Estimated by a model fitted to DFT

compound & space group & system & functional & migration barrier [eV] \\
\hline
tetragonal ZrSiO$_4$ (zirconium silicate) & I4$_1$/amd & diffusion of interstitial iron, zircon-type, 2+ charge state & estimated HSE06 hybrid DFT & 0.51 \\
ZnSe & F-43m & Ge migration by the interstitial mechanism, zinc-blende, charge 0 & surrogate r2SCAN meta-GGA & 0.66 \\
BeO & P63mc & Nb migration by the vacancy mechanism, wurtzite, on Be's site, paired with a vacancy of Be, charge -2 & ML-r2SCAN meta-GGA & 2.36 \\
hexagonal ZnO (zinc oxide) & P6$_3$mc & diffusion of interstitial arsenic, wurtzite, 5+ charge state & ML-HSE06 hybrid DFT & 2.05 \\
MgO & Fm-3m & Ag migration by the vacancy mechanism, rock-salt, on Mg's site, paired with a vacancy of Mg, charge -2 & surrogate r2SCAN meta-GGA & 2.17 \\
cubic CdTe (cadmium telluride) & F$\bar{4}$3m & vacancy-assisted diffusion of substitutional tungsten on cadmium sites, zinc-blende, 3- charge state & ML-predicted r2SCAN meta-GGA & 1.5 \\
rhombohedral Al$_2$O$_3$ (alumina) & R$\bar{3}$c & diffusion of interstitial nickel, corundum, 3+ charge state & ML-r2SCAN meta-GGA & 3.34 \\
cubic ZnTe (zinc telluride) & F$\bar{4}$3m & diffusion of interstitial iron, zinc-blende, neutral charge state & ML-r2SCAN meta-GGA & 0.51 \\